formula, functional, estimated energy gap of Al₀.₃₁₂₅Ga₀.₆₈₇₅As₀.₅₆₂₅P₀.₄₃₇₅ [eV]
Al0.3125Ga0.6875As0.5625P0.4375/Al0.6875Ga0.3125As on In0.375Al0.625As(001), ML-HSE06+SOC, 1.37